Machine-learning estimates, not calculations

I4/mmm Rb2HgO2(001) on P-4m2 AlInAs2(100) [zincblende (110)] by ML-r2SCAN+rVV10 -> interfacial work of separation 0.3 J m⁻²